Mo2GaSe4 (P21/c)
functional: ML-r²SCAN+rVV10
κph,min: 0.566 W/m·K